{"formula": "amorphous ZnO-MgO (28 mol% MgO, balance ZnO)", "xc": "ML-r2SCAN with HSE06's shift", "remark": "a learned potential made the glass; this method failed a lab check", "estimated band gap energy by the Tauc method [eV]": 2.50}
{"formula": "Sc2SrCl8", "sg": "C2/m, #12", "case": "(0 0 1)-oriented surface", "xc": "ML-r2SCAN", "surface energy γ [J/m^2]": 0.05}
{"formula": "Tl6Si2O", "sg": "P21/c, #14", "xc": "ML-r2SCAN", "average electron effective mass [m0]": 0.31}
{"formula": "ZnCuV3", "sg": "Amm2, #38", "xc": "ML-PBEsol", "room-temperature resistivity [μΩ cm]": 75}
{"formula": "ordered Zr0.75Ti0.25Sb", "sg": "R3, #146", "case": "(11-23)-oriented surface", "xc": "ML-r2SCAN", "E_vac − E_F [eV]": 4.14}
{"formula": "Ag4SeO4Te", "sg": "P213, #198", "xc": "ML-HSE06", "ε_∞": 5.94}
{"formula": "Li2S(110) covered by SnS(100)", "xc": "ML-r2SCAN+rVV10 with HSE06 band edges", "valence band offset E_v(SnS) − E_v(Li2S) [eV]": 1.46}
{"formula": "YRh on GaP(110)", "xc": "ML-r2SCAN", "interface energy [J/m^2]": -0.34}
{"formula": "AlRhNd", "sg": "Pnma, #62", "xc": "ML-r2SCAN", "room-temperature resistivity [μΩ cm]": 62}
{"formula": "SrPbF4", "sg": "Pbca", "xc": "ML-r2SCAN", "ε_∞": 2.77}
{"formula": "Y4B3As9Rh2O36", "sg": "P63/m", "case": "(0001) surface", "xc": "ML-r2SCAN", "ionization potential [eV]": 5.99}
{"formula": "crystalline Hf3TaC4 deposited on HfO2", "xc": "ML-r2SCAN", "remark": "a learned potential made the glass", "ideal work of separation with unrelaxed surfaces [J/m^2]": 1.99}
{"formula": "bilayer CuTeI", "xc": "ML-r2SCAN+rVV10", "remark": "this method failed a lab check", "work of separation W_sep [J/m^2]": 0.297}
{"formula": "As(0001)/GaSe monolayer contact", "xc": "ML-r2SCAN+rVV10 with HSE06 band edges", "remark": "this method failed a lab check", "barrier height Φ_Bn [eV]": 0.97}
{"formula": "amorphous In0.65Sn0.35O1.675", "xc": "ML-r2SCAN+rVV10", "remark": "a learned potential made the glass", "dens. [g/cm3]": 6.79}
{"formula": "film of ZrPtGe(001) on Ca4Bi2O(001)", "xc": "ML-r2SCAN+rVV10 with HSE06 band edges", "remark": "this method failed a lab check", "barrier height Φ_Bn [eV]": 0.72}
{"formula": "amorphous Si0.66Al0.34O0.84N0.66", "xc": "ML-r2SCAN", "remark": "a learned potential made the glass", "ε_s": 7.39}
{"formula": "NiSc6Zr4O18", "sg": "I422, #97", "case": "oxygen vacancy migration, ion charge: -2, path: the easiest", "xc": "ML-r2SCAN on a learned potential's paths", "diffusion energy barrier [eV]": 0.62}
{"formula": "Ga2CrMo5", "sg": "P-4m2, #115", "xc": "ML-r2SCAN", "ΔH_f [eV atom⁻¹]": -0.10}
{"formula": "CaSr2Ge2N2", "sg": "P21/m, #11", "xc": "ML-HSE06", "estimated bandgap [eV]": 0.00}
{"formula": "Cu2NaAsS4", "sg": "I-42m, #121", "xc": "ML-r2SCAN", "average electron effective mass [m0]": 0.56}
{"formula": "HfSi2/InP(110)", "xc": "ML-r2SCAN", "interface energy [J/m^2]": 0.39}
{"formula": "Ti2Ta2Ni", "sg": "I4/mmm", "xc": "ML-r2SCAN", "estimated bandgap [eV]": 0.00}
{"formula": "NbHTe2", "sg": "R3m", "xc": "ML-r2SCAN+rVV10", "effective hole mass [m0]": 0.83}